ML-r2SCAN+rVV10 with HSE06 band edges predicts that Ta(110)/CdF2(110) has a barrier height ΦBn of 0.0 eV.

ML-r²SCAN gives a neutral nitrogen vacancy (V_{N}) in La3AgN3 (P4/mmm) (nitrogen-rich environment) a formation energy E_f of 1.6 eV.

ML-r²SCAN gives Ga2AlP3 (I-4m2) (for T = 300 K) a κ_lat without phonon-isotope scattering of 54 W m⁻¹ K⁻¹.

ML-r2SCAN with HSE06 band edges gives aluminum-site beryllium (Be_{Al}) in kappa-Al2O3 (remark: further charges may be stable) a transition level ε(0/1−) measured from the VBM of 1.9 eV.

ML-r2SCAN+D3 predicts that a-TiSbTeSe (atomic ratio Ti:Sb:Te:Se = 5:14:23:58) (remark: a learned potential made the glass) has an energy of formation of -0.1 eV atom⁻¹.

ML-r²SCAN gives Th2Ga5NiIr6Pd6 (P4/mmm) an enthalpy of formation of -0.6 eV atom⁻¹.

ML-r²SCAN gives the (001) face of Nb7W2Mo2 (C2/m) a workfunction of 3.9 eV.

ML-r2SCAN+rVV10 predicts that Sr3P2H4 (R-3m) has an enthalpy of formation of -0.8 eV atom⁻¹.

ML-r²SCAN predicts that Y5Ge3 on InGaAs2(001) has an interface energy E_int of -1.1 J/m2.

ML-r²SCAN predicts that SrPdCuAl (R3m) has a Drude plasma energy ħΩ_p of 5.9 eV.

ML-r2SCAN+rVV10 predicts that LiAl3As2Te2 (P-4m2) has an enthalpy of formation of -0.7 eV atom⁻¹.

ML-r²SCAN predicts that Au in dilute solid solution in Rh (P63/mmc) has a solution energy E_sol (elemental solute reference) of 0.7 eV.

ML-r2SCAN+rVV10 predicts that C4H6N8O4 (Fdd2) has a rigidity modulus of 11 GPa.

ML-GGA-PBEsol predicts that Nb2VNiOs4B2 (R3m) has a rigidity modulus of 146 GPa.

ML-r²SCAN predicts that a-MoBN (atomic ratio Mo:B:N = 10:35:55) (remark: a learned potential made the glass) has a mass density (ρ) of 3.7 g/cc.

ML-r²SCAN predicts that Sr12Tb3Tl5Pt4Rh2 (C2/m) has a rigidity modulus of 18 GPa.